Surrogate-model predictions

1. 3C-carborundum, F interstitial migration, +1 charge state: ML-estimated r²SCAN migration barrier 2.3 eV
2. monoclinic hafnium(IV) oxide, interstitial K next to interstitial Cu: surrogate HSE06 (remark: shallow levels aren't counted) (4+/3+) level relative to the valence band maximum 0.44 eV